ML estimates (not calculations).

Cu₇Co₁₈Mn₂O₃₆ (space group Pmn2₁, no. 31) by ML-r2SCAN+U and HSE06 -> static dielectric constant 10.6
GaInMgTeSe₃ (space group P-1, no. 2) by ML-r2SCANh -> static dielectric constant 8.8
SmLiO₂ (space group P2₁/c, no. 14) by ML-r²SCAN -> static dielectric constant 18.2
Ga₄Mg₃O₉ (space group R32, no. 155) by ML-r²SCAN -> static dielectric constant 12.5